Estimates, from a fitted model

For each compound: ML-estimated Debye temperature [K]; ML-estimated modulus of compression [gigapascals]
Ag3Mg2SbO6 = 355 120
VNbTe = 262 78
Mo4Gd2Ga3C3 = 365 150
Ti0.1Nb0.9TaCoV = 340 210
SrMn3N = 359 90
Al0.96Ga0.04 = 434 76
GdTbLuHoErNi5 = 223 78
Zr4Rh1.4Y0.6O = 254 140
Fe0.4Si0.6Ge = 442 120
NaYSi = 369 51
In5Mn = 192 51
CuRh2Se3.93Te0.07 = 196 100
ScPPt2 = 255 180
ordered In0.75Al0.25As = 267 63
SnCoN2 (Fm-3m) = 444 170
TiPSe = 428 100